Compound  Symmetry  Case  Method  Remark  Result
bismuth in ruthenium at 500 K  -  -  ML-DFT-r2SCAN  -  Gibbs free energy of grain boundary segregation -1.1 eV
Zn0.1875Mg0.8125S0.0625Se0.9375–In0.1875Ga0.8125P heterointerface (substrate: Al0.5Ga0.5As(001))  -  -  ML-HSE06+SOC  this method failed a lab check  CBM of In0.1875Ga0.8125P relative to Zn0.1875Mg0.8125S0.0625Se0.9375 -0.1 eV
GeO2  No. 152  P substitutional on O  ML-PBE0  further charges may be stable  acceptor ionization energy (0/−) 4.5 eV
ScPt3/AlAs (001) stack  -  -  ML-DFT-r2SCAN  -  γ_int 0.5 J/m^2
Ag2Cr2TiSe4S2  No. 86  -  ML-DFT-HSE06  -  high-frequency relative permittivity 10
Cr (110) deposited on Ga2O3 (010) (β-gallia type)  -  -  ML-r²SCAN+rVV10 with HSE06 band edges  -  n-SBH 0.5 eV
In0.5625Ga0.4375As–InAs heterointerface (substrate: GaAs(001))  -  -  ML-HSE06+SOC  this method failed a lab check  VBM of In0.5625Ga0.4375As relative to InAs -0.1 eV
amorphous TiBC (atomic ratio Ti:B:C = 58:33:9, mass density 2.492 g cm⁻³)  -  -  ML-r²SCAN+rVV10  a learned potential made the glass  formation energy -0.2 eV per atom
W (110) deposited on wolframite-structured MgWO4 (010)  -  -  ML-r²SCAN+rVV10 with HSE06 band edges  -  n-SBH 0.5 eV
ThBiO3  No. 12  (131) slab  ML-DFT-r2SCAN  -  work function Φ 3.2 eV
Rb3Cs2O  No. 71  -  ML-DFT-PBEsol  -  bulk elastic modulus 8 GPa
Fe7BeYB6  No. 1  -  ML-DFT-r2SCAN  -  predicted band gap Eg 0.0 eV
amorphous La18.5Si15.7Ta5.1O38.2N22.5  -  -  ML-DFT-HSE06  a learned potential made the glass  predicted band gap (tail states included) 3.9 eV
ZnLa2Sb  No. 11  -  ML-DFT-r2SCAN  -  predicted band gap Eg 0.0 eV
monolayer PbI2 on PdTe2  -  -  ML-r²SCAN+rVV10  -  unrelaxed work of adhesion 0.2 J/m^2
SrAc2S4  I-42d  -  ML-r²SCAN+rVV10  -  me* 0.6 m_e